Rough figures, taken from calculations and perturbed at random

hexagonal La2O3 (P-3m1), Al on La's site next to Sr on La's site; approximate HSE06 hybrid DFT; E_bind (positive if bound) for neutral pair from neutral constituents 0.44 eV